Surrogate-model predictions

- tetragonal Zr2Ni(211) on top of tetragonal VNi3(101): estimated r²SCAN+rVV10 work of separation per unit area 4.89 J/m²